# Predictions of a model fitted to DFT for known or invented materials

Calculations on a (20$\bar{1}$)-oriented HfSiS$_{4}$ surface (C2/m, #12) with ML-r2SCAN yield an ionization potential (IP) of 6.58 eV.